Machine-learning estimates, not calculations

formula	functional	remark	result
SrPd2(100) on a Ba2ZnO3(001) substrate	ML-estimated r2SCAN+rVV10	this method failed a lab check: work of separation	interface separation energy 1.34 J/m²
TmAu(100) on a TiAl(110) substrate	ML-estimated r2SCAN+rVV10	-	interface separation energy 2.82 J/m²
CaTi2O4(021) on a Re(10-10) substrate	ML-estimated r2SCAN+rVV10	-	interface separation energy 3.48 J/m²
Pt2Si(101) on a LaSb(100) substrate	ML-estimated r2SCAN+rVV10	-	interface separation energy 1.97 J/m²
Ir(110) on an Ir2P(111) substrate	ML-estimated r2SCAN+rVV10	-	interface separation energy 4.41 J/m²
InI(001) on a SrCaGe(101) substrate	ML-estimated r2SCAN+rVV10	-	interface separation energy 1.1 J/m²
P63/mmc Ti3AlC2(0001) on P63/mmc NiAs(10-11)	ML-estimated r2SCAN+rVV10	-	interface separation energy 4.45 J/m²
Ca2Si(001) on an YCuS2(101) substrate	ML-estimated r2SCAN+rVV10	-	interface separation energy 1.24 J/m²
Cu(110) on a NbSe3(001) substrate	ML-estimated r2SCAN+rVV10	-	interface separation energy 1.65 J/m²
Re(0001)/Pt-terminated delafossite-type PtCoO2(0001) interface	ML-estimated r2SCAN+rVV10	this method has passed no lab check, and failed one on pairs that react	work of interfacial separation per unit area 6.42 J/m²
Ir2P(111) on an Al5C3N(0001) substrate	ML-estimated r2SCAN+rVV10	this method failed a lab check: work of separation	interface separation energy 1.69 J/m²
Pa(101) on a Gd2BiO2(001) substrate	ML-estimated r2SCAN+rVV10	-	interface separation energy 3.16 J/m²
Fm-3m Pd(100) on P6/mmm YbSi2(11-21)	ML-estimated r2SCAN+rVV10	-	interface separation energy 4.35 J/m²
Na(111) on a Mg(0001) substrate	ML-estimated r2SCAN+rVV10	-	interface separation energy 0.69 J/m²
TiTc(100) on a SrAgP(10-14) substrate	ML-estimated r2SCAN+rVV10	this method failed a lab check: work of separation	interface separation energy 2.64 J/m²
LuRh2(110) on a Zr5Te6(11-20) substrate	ML-estimated r2SCAN+rVV10	-	interface separation energy 2.95 J/m²
Ta4AlC3(0001) on a KLaO2(10-14) substrate	ML-estimated r2SCAN+rVV10	this method failed a lab check: work of separation	interface separation energy 0.91 J/m²
Ir(111) on a Zr2Se(010) substrate	ML-estimated r2SCAN+rVV10	-	interface separation energy 4.63 J/m²
P63mc Ru7B3(0001) on Pm-3m TlCl(100)	ML-estimated r2SCAN+rVV10	this method failed a lab check: work of separation	interface separation energy 1.17 J/m²
Cu2GeTe3(121) on a Pd3Sn(111) substrate	ML-estimated r2SCAN+rVV10	-	interface separation energy 1.47 J/m²
Pm-3n Cr3Si(100) on P4/mmm TiAl(110)	ML-estimated r2SCAN+rVV10	-	interface separation energy 3.8 J/m²
Fm-3m Ca(100) on Pnma CoB(110)	ML-estimated r2SCAN+rVV10	-	interface separation energy 3.13 J/m²
P63/mmc AlTi4N3(0001) on I4/mmm ZrAl3(101)	ML-estimated r2SCAN+rVV10	-	interface separation energy 3.71 J/m²
Gd2BiO2(103) on a MoO3(100) substrate	ML-estimated r2SCAN+rVV10	this method failed a lab check: work of separation	interface separation energy 1.6 J/m²